ML-HSE06 + spin-orbit coupling gives the junction between GaSb and AlP, strained to GaSb (001) (remark: this method failed a lab check) a conduction band offset of AlP with respect to GaSb of -0.51 eV.

ML-HSE06 + spin-orbit coupling gives the junction between Al0.375In0.625Sb and Mg0.4375Hg0.5625Te, strained to In0.625Al0.375Sb (001) (remark: this method failed a lab check) a conduction band offset of Hg0.5625Mg0.4375Te with respect to In0.625Al0.375Sb of -0.27 eV.

ML-HSE06 + spin-orbit coupling predicts that the junction between Cd0.3125Zn0.6875Se and In0.1875Al0.6875Ga0.125P, strained to Ge (110) (remark: this method failed a lab check) has a conduction band offset of In0.1875Al0.6875Ga0.125P with respect to Zn0.6875Cd0.3125Se of 0.31 eV.

ML-HSE06 + spin-orbit coupling gives the junction between Ga0.75Al0.25As and GaAs, strained to GaAs (110) (remark: this method failed a lab check) a conduction band offset of GaAs with respect to Al0.25Ga0.75As of -0.18 eV.

ML-HSE06 + spin-orbit coupling gives the junction between In0.4375Al0.375Ga0.1875As and GaSb0.6875As0.3125, strained to GaAs (110) (remark: this method failed a lab check) a conduction band offset of GaAs0.3125Sb0.6875 with respect to In0.4375Al0.375Ga0.1875As of 0.05 eV.

ML-HSE06 + spin-orbit coupling gives the junction between ZnTe0.875S0.125 and Si, strained to Ge (001) (remark: this method failed a lab check) a conduction band offset of Si with respect to ZnS0.125Te0.875 of -1.09 eV.

ML-HSE06 + spin-orbit coupling gives Al0.6875Ga0.3125Sb/In0.4375Al0.5625As0.5625Sb0.4375 on GaSb(110) (remark: this method failed a lab check) a conduction band offset of In0.4375Al0.5625As0.5625Sb0.4375 with respect to Al0.6875Ga0.3125Sb of -0.55 eV.

ML-HSE06 + spin-orbit coupling predicts that GaP/In0.9375Al0.0625As on GaSb(001) (remark: this method failed a lab check) has a conduction band offset of In0.9375Al0.0625As with respect to GaP of -0.24 eV.

ML-HSE06 + spin-orbit coupling gives the junction between Zn0.9375Hg0.0625Te and In0.6875Ga0.3125As0.6875Sb0.3125, strained to ZnTe (001) (remark: this method failed a lab check) a conduction band offset of In0.6875Ga0.3125As0.6875Sb0.3125 with respect to Hg0.0625Zn0.9375Te of -1.29 eV.

ML-HSE06 + spin-orbit coupling predicts that the junction between GaSb and CdTe0.1875Se0.8125, strained to GaSb (001) (remark: this method failed a lab check) has a conduction band offset of CdSe0.8125Te0.1875 with respect to GaSb of -0.56 eV.

ML-HSE06 + spin-orbit coupling predicts that the junction between ZnSe and Al0.125Ga0.875As0.5625Sb0.4375, strained to InP (110) (remark: this method failed a lab check) has a conduction band offset of Al0.125Ga0.875As0.5625Sb0.4375 with respect to ZnSe of 0.18 eV.

ML-HSE06 + spin-orbit coupling gives the junction between GaSb0.4375As0.5625 and Ga0.5625Al0.4375As, strained to GaAs (110) (remark: this method failed a lab check) a conduction band offset of Al0.4375Ga0.5625As with respect to GaAs0.5625Sb0.4375 of 0.28 eV.

ML-HSE06 + spin-orbit coupling gives the junction between InP and Ga0.25In0.75As, strained to GaAs (001) (remark: this method failed a lab check) a conduction band offset of In0.75Ga0.25As with respect to InP of -0.38 eV.

ML-HSE06 + spin-orbit coupling predicts that the junction between Ga0.3125Al0.6875As and Ga0.625In0.375P, strained to GaAs (110) (remark: this method failed a lab check) has a conduction band offset of In0.375Ga0.625P with respect to Al0.6875Ga0.3125As of -0.08 eV.

ML-HSE06 + spin-orbit coupling predicts that the junction between Ga0.8125In0.1875As and GaAs, strained to InP (110) (remark: this method failed a lab check) has a conduction band offset of GaAs with respect to In0.1875Ga0.8125As of 0.06 eV.

ML-HSE06 + spin-orbit coupling predicts that the junction between In0.125Al0.8125Ga0.0625As0.6875P0.3125 and Al0.875In0.125P, strained to In0.25Ga0.75As (001) (remark: this method failed a lab check) has a conduction band offset of In0.125Al0.875P with respect to In0.125Al0.8125Ga0.0625As0.6875P0.3125 of -0.28 eV.

ML-HSE06 + spin-orbit coupling predicts that ZnO/Mg0.3125Cd0.1875Zn0.5O on Al0.4375Ga0.5625N(0001) (remark: this method failed a lab check) has a conduction band offset of Mg0.3125Cd0.1875Zn0.5O with respect to ZnO of -0.07 eV.

ML-HSE06 + spin-orbit coupling gives the junction between Al0.875In0.125N and Ga0.75In0.25N, strained to AlN (0001) (remark: this method failed a lab check) a conduction band offset of In0.25Ga0.75N with respect to In0.125Al0.875N of -1.27 eV.

ML-HSE06 + spin-orbit coupling gives the junction between In0.3125Ga0.6875As0.125Sb0.875 and In0.3125Ga0.6875As0.25Sb0.75, strained to InAs (001) (remark: this method failed a lab check) a conduction band offset of In0.3125Ga0.6875As0.25Sb0.75 with respect to In0.3125Ga0.6875As0.125Sb0.875 of -0.11 eV.

ML-HSE06 + spin-orbit coupling predicts that the junction between GaSb0.5625As0.4375 and GaSb0.1875As0.8125, strained to In0.125Ga0.875As (001) (remark: this method failed a lab check) has a conduction band offset of GaAs0.8125Sb0.1875 with respect to GaAs0.4375Sb0.5625 of -0.25 eV.

ML-HSE06 + spin-orbit coupling gives the junction between Ga0.75In0.25N and Zn0.625Mg0.375O, strained to InN (0001) (remark: this method failed a lab check) a conduction band offset of Mg0.375Zn0.625O with respect to In0.25Ga0.75N of 0.72 eV.

ML-HSE06 + spin-orbit coupling predicts that GaAs0.8125Sb0.1875/Ge0.9375Sn0.0625 on Si0.5Ge0.5(001) (remark: this method failed a lab check) has a conduction band offset of Ge0.9375Sn0.0625 with respect to GaAs0.8125Sb0.1875 of -0.03 eV.

ML-HSE06 + spin-orbit coupling gives Al0.6875Ga0.3125N/In0.125Al0.875N on Al0.1875Ga0.8125N(0001) (remark: this method failed a lab check) a conduction band offset of In0.125Al0.875N with respect to Al0.6875Ga0.3125N of -0.23 eV.

ML-HSE06 + spin-orbit coupling gives the junction between Ge and AlP0.1875As0.8125, strained to GaAs (001) (remark: this method failed a lab check) a conduction band offset of AlAs0.8125P0.1875 with respect to Ge of -0.12 eV.